Estimated by a model fitted to DFT

ferroelectric orthorhombic HfO2, Li_i defect directly beside one Ti atom in place of a host Hf atom by ML-HSE06 => charge-conserving binding energy for Ti_Hf(-2) + Li_i(+1) → Ti_Hf–Li_i(-1) 0.98 eV